ML-r2SCAN gives BaSrZnTeO6 (P4_2/nnm) an incompressibility of 136 GPa.
ML-r2SCAN predicts that amorphous Si83Mg9Sc8 oxide (remark: a learned potential made the glass) has an estimated band gap including tail states of 4.52 eV.
ML-HSE06 + SOC gives Al0.8125Ga0.1875As0.625Sb0.375/InAs0.375P0.625 on InP(001) (remark: this method failed a lab check) a valence band offset (Al0.8125Ga0.1875As0.625Sb0.375 relative to InAs0.375P0.625) of 0.21 eV.
ML-r2SCAN predicts that a (109) slab of Pd2NbTe2 (I4/mmm) has a r2SCAN-calculated adsorption energy E_ads for OOH of 3.31 eV.
an ML model of a dielectric-dependent hybrid + SOC gives the interface of Sr0.5Pb0.5HfO3 with Sr0.5Ca0.5HfO3 (substrate: BaHf0.75Ge0.25O3(001)) (remark: this method failed a lab check) a valence band offset (Sr0.5Pb0.5HfO3 relative to Sr0.5Ca0.5HfO3) of 1.15 eV.
ML-r2SCAN+rVV10 predicts that melt-quenched amorphous Hf0.75Al0.25O1.88 (remark: a learned potential made the glass) has a modulus of elasticity of 155 GPa.
ML-r2SCAN predicts that K3TiO3(NH2) (P-1) (remark: without LO-TO splitting) has a top zone-centre optical mode of 3390 cm^-1.
ML-r2SCAN predicts that barium bromate (Ba(BrO3)2) (C2/c) (T/K = 300) has a monoisotopic lattice thermal conductivity of 1.23 W/mK.
ML-r2SCAN+rVV10 gives K2Na3Li3I4Br4 (P21) an electron band mass of 0.38 m₀.
ML-HSE06 + SOC predicts that the interface of GaAsP (56.25% P) with GaSb (substrate: Ge(001)) (remark: this method failed a lab check) has a valence band offset (GaAs0.4375P0.5625 relative to GaSb) of -1.21 eV.
ML-r2SCAN+rVV10 with HSE06 band edges gives a ZrSiTe contact to ML ZrSe2 (remark: this method failed a lab check) an electron barrier height of 0.28 eV.
ML-r2SCAN predicts that RbLuS2 (R-3m) has an estimated E_gap of 2.67 eV.
ML-r2SCAN gives Ir3Nb deposited on a-Al2O3 (remark: a learned potential made the glass; this method failed a lab check) a WF_eff of 4.64 eV.
ML-r2SCAN+rVV10 gives C6H4BF3N2S (C2/m) a m_h* of 3.2 m₀.
ML-r2SCAN predicts that RbAgNbS3 (P2_1/m) has an estimated E_gap of 0.00 eV.
ML-HSE06 predicts that SrY(BO3)2 (R-3) has an estimated E_gap of 0.00 eV.